Estimates, from a fitted model

# ML-estimated bulk modulus [GPa]
Ni₂BC | 219
Te₃P₂ | 27.5
mercury praseodymium selenide HgPr₂Se₄ [Fd3̄m, No. 227] | 60
Zr₃Pt₇ intermetallic | 207
strontium gadolinium tantalum oxide Sr₂GdTaO₆ | 144
Te₀.₁Ba₂.₉MoNbO₈.₅ | 71
Sn₃Te₃Ir₂ | 98
In2Tl4O9 | 161
CrSn₁₂ intermetallic | 54
Ce₀.₅₃₉V₃Se₀.₂Te₃.₈ | 61
Cs₃As₂Br₉ | 12.9
manganese niobium nitride Mn₀.₁Nb₁.₉N | 260
YWRu2 | 194
Ru3O | 263
SrAl₂Ge₂Se₈ | 32.5
CuRh₂ intermetallic | 209